Machine-learning estimates, not calculations

ML-predicted hybrid DFT (HSE06) predicts that a Si vacancy defect complexed with an interstitial Fe atom (Vac_Si–Fe_i) in 4H-carborundum (remark: shallow levels aren't counted) has a trap level Et − Ev (-/2-) of 2.25 eV.